ML-r2SCAN, of the electrons alone, at long wavelengths gives magnesium selenide (F4̄3m) an optical birefringence of 0.00.
ML-hybrid DFT (HSE06) gives Cl6 F4 Fe1 W1 (P1) an optical birefringence of 0.39.
ML-hybrid DFT (HSE06) predicts that NaNdTi2O6 (Pmc21) has an optical birefringence of 0.07.
ML-DFT (r2SCAN) predicts that Al2 O11 Sn4 (P1̄) has an optical birefringence of 0.07.